Machine-learning estimates, not calculations

ML-r2SCAN+rVV10 gives Ca3AsN(100) [Pnma] covered by Pt5Se4(001) [P2_1/c] (remark: this method failed a lab check: work of separation) an ideal work of separation (W_sep) of 1.53 J/m2.
ML-r2SCAN+rVV10 predicts that Ba(110) on RuB2(110) (ruthenium diboride structure) (remark: this method has passed no lab check, and failed one on pairs that react) has a separation work of 2 J/m2.